Estimated by a model fitted to DFT

1. bulk 2H-WSe2, complex of a single Zr atom replacing W and one P atom in place of a host Se atom at nearest-neighbour separation: surrogate HSE06 (remark: shallow levels aren't counted) ε(-1/-2) − E_V 0.67 eV
2. alpha-Al2O3 in R-3c, Be_Al-La_Al pair: ML-estimated HSE06 binding energy (attraction positive) for Be_Al(+1) + La_Al(+1) → Be_Al–La_Al(+2) 1.05 eV
3. hexagonal La2O3, vacant O site with Sn on the La sublattice as its nearest neighbour: ML-predicted HSE06 charge-conserving binding energy for Sn_La(-1) + v_O(-1) → Sn_La–v_O(-2) 1.33 eV
4. hafnon, HfSiO4, O-site As with an adjacent O vacancy carrying total charge +3: ML-r2SCAN hopping barrier for long-range diffusion 2.7 eV
5. cubic BN, C_N-Cr_i complex: ML-HSE06 (remark: shallow levels aren't counted) energy of the 0/-1 transition above the valence band top 5.37 eV
6. rutile GeO2, Be on Ge's site next to interstitial Ni: estimated HSE06 energy lowering upon pairing, Be_Ge(-2) + Ni_i(+2) → Be_Ge–Ni_i(0) 2.97 eV
7. HfZrO4 in Pc, Fe_Hf-Zr_i pair, an ordered alloy: ML-estimated HSE06 binding energy for Fe_Hf(-1) + Zr_i(+4) → Fe_Hf–Zr_i(+3) 1.57 eV
8. bulk 2H-MoS2, interstitial Ni atoms carrying total charge +2: estimated r2SCAN diffusion barrier 0.99 eV
9. zinc-blende GaAs, As on Ga's site next to Sn on Ga's site: ML-estimated HSE06 energy gain upon As_Ga(0) + Sn_Ga(+1) → As_Ga–Sn_Ga(+1) 0.11 eV
10. cuprite (Cu2O), 1NN complex of P substituting for Cu with Cl substituting for O: surrogate HSE06 neutral-state association energy 0.96 eV
11. hexagonal GaN, Ga_i-K_i pair: surrogate HSE06 charge-conserving binding energy for Ga_i(+1) + K_i(+1) + 2 e⁻ → Ga_i–K_i(0) 0.28 eV
12. C-type Y2O3, S_O substitutional defect paired with Ti on the Y sublattice at nearest-neighbour distance: ML-estimated HSE06 (remark: shallow levels aren't counted) E(0/-1) − E_VBM 4.92 eV
13. B4 ZnO, P-on-O substitution adjacent to the V_O defect: estimated HSE06 (remark: shallow levels aren't counted) +1/-1 charge-state transition energy above the VBM 2.1 eV
14. cubic ZnS, complex of Cl on the S site and a Sc_Zn substitution: ML-predicted HSE06 binding energy associated with Cl_S(+1) + Sc_Zn(+1) → Cl_S–Sc_Zn(+2) -0.39 eV
15. zinc-blende SiGe in F-43m, P_Ge-Li_i complex, an ordered alloy: surrogate HSE06 reaction energy gain for P_Ge(+1) + Li_i(+1) + 2 e⁻ → P_Ge–Li_i(0) 0.18 eV
16. monoclinic HfO2, interstitial Co next to interstitial O: ML-HSE06 (remark: shallow levels aren't counted) ε(-2/-3) − E_V 5.38 eV
17. crystalline InGaZnO4, with Ga and Zn ordered in rows, one P atom in place of a host In atom in the first coordination shell of an extra H atom between lattice sites: ML-predicted HSE06 (remark: shallow levels aren't counted) +3/+1 level relative to the VBM 2.26 eV
18. C in Fd-3m, Lu on C's site next to N on C's site: ML-predicted HSE06 neutral complex dissociation energy 4.88 eV
19. wurtzite AlN, P on Al's site next to a vacancy of N: surrogate HSE06 binding energy (positive if they attract) (P_Al(+2) + v_N(+1) → P_Al–v_N(+3)) -0.95 eV
20. CaF2, Ni_int in the +1 charge state, fluorite-type: ML-predicted r2SCAN migration barrier 1.65 eV
21. TiO2 in I41/amd, Ca migration by the vacancy mechanism, anatase, on Ti's site, paired with a vacancy of Ti, charge -6: ML-predicted r2SCAN migration barrier 2.23 eV
22. tetragonal ZrO2, vacancy-assisted Mg on Zr sites (with V_Zr) in the -6 charge state: estimated HSE06 long-range migration barrier 2.6 eV
23. diamond-cubic Ge, single H interstitial adjacent to substitutional Ag on the Ge site: ML-HSE06 (remark: shallow levels aren't counted) transition level below conduction band (0/-1) 0.42 eV
24. silicon, single Mn interstitial and a single Bi atom replacing Si on neighbouring sites: estimated HSE06 energy gain upon Bi_Si(+1) + Mn_i(0) → Bi_Si–Mn_i(+1) 0.17 eV
25. wurtzite BeO, Sb substituting Be and migrating via a Be vacancy carrying total charge +1: ML-predicted r2SCAN energy barrier for diffusion (excluding formation) 2.87 eV
26. SiC, -2 state of In on the Si site paired with a Si vacancy, 3C: surrogate HSE06 long-range migration barrier 4.22 eV
27. α-quartz SiO2, Te on the O sublattice immediately neighbouring substitutional Re on the Si site: surrogate HSE06 pair binding energy for a Fermi level at mid-gap 1.36 eV
28. orthorhombic Si2N2O, nearest-neighbour pair of the O_N substitutional defect and the Na_i defect: ML-predicted HSE06 (remark: shallow levels aren't counted) energy of the 0/-2 transition above the valence band top 5.27 eV
29. YF3 in Pnma, migration of interstitial B, orthorhombic, charge +3: ML-estimated r2SCAN migration barrier 1.06 eV
30. CuAu-I ordered InGaAs2 in P-4m2, Cl on As's site next to interstitial F, an ordered alloy: surrogate HSE06 neutral-state association energy 1.57 eV
31. zinc-blende CdTe, 0 state of B atom at an interstitial site: ML-estimated r2SCAN hopping barrier for long-range diffusion 0.76 eV
32. Ga2O3, Ta on Ga moving with a neighbouring V_Ga, q = -2, β-phase: surrogate HSE06 migration enthalpy 2.51 eV